1. monoclinic vanadyl phosphate (space group C2/m, No. 12): ML-r²SCAN+rVV10 shifted to the HSE06 gap E_onset (direct absorption, α = 1/μm) 2.89 eV
2. orthorhombic Ca3BiAs2N (space group Immm, No. 71): ML-r2SCAN meta-GGA elastic stiffness constant C66 31.2 GPa
3. Cs2MnF6 (space group P63mc): ML-r²SCAN+U ΘD from the first moment of the phonon DOS 485 K
4. triclinic La3Hf6ZnBi2P12 (space group P1, No. 1): ML-r2SCAN meta-GGA imaginary part of the interband dielectric function at 0.5 eV 21.6
5. trigonal MgTi3In2Si2 (space group P3m1, No. 156): ML-r2SCAN meta-GGA luminous transmittance of a 10 nm thick film 23.5 %
6. film of Pt(001) on NaTaO3(001): ML-r²SCAN+rVV10 (remark: this method failed a lab check) Wad (capped at 2γ_metal) 1.14 J/m²
7. orthorhombic YIn4N5 (space group Cmc2_1, No. 36): ML-r²SCAN shifted to the HSE06 gap Δn (long-wavelength limit) 0.031
8. rhombohedral Li2Mn22Al4VAg2Pd (space group R-3m, No. 166): ML-r2SCAN meta-GGA atomic volume 14.8 A^3/atom
9. tetragonal Cs2MgBr4 (space group I-42d, No. 122): ML-r²SCAN+rVV10 shifted to the HSE06 gap Abbe number Vd 37.2
10. orthorhombic Zr2Sc2SeS2 (space group Amm2, No. 38): ML-r2SCAN meta-GGA worst-axis resistivity scaling figure of merit ρ0 × λ 39.9 ×10⁻¹⁶ Ω m²
11. tetragonal SrHf3Ti2Bi4 (space group I4/mmm, No. 139): ML-r2SCAN meta-GGA cohesive energy per atom with spin-orbit coupling (SOC) 4.00 eV per atom
12. monoclinic Y2MnSr2 (space group C2/c, No. 15): ML-r2SCAN meta-GGA luminous transmittance of a 10 nm thick film 39.4 %
13. tetragonal BRh6Al5 (space group P4/mmm, No. 123): ML-r2SCAN meta-GGA N(EF) 0.232 per eV per atom
14. cubic Ba2CdWO6 (space group Fm-3m, No. 225): ML-r2SCAN meta-GGA compressional wave velocity 5.35 km s⁻¹
15. NbNa3O8 (space group P1), at 300 K: ML-r2SCAN meta-GGA median free path ℓ of the phonons that carry heat 8.3 nm
16. tetragonal Y2AuZn3Si4 (space group P-4m2, No. 115): ML-r2SCAN meta-GGA negative of the ratio of the real to the imaginary part of the permittivity at 633 nm 0.06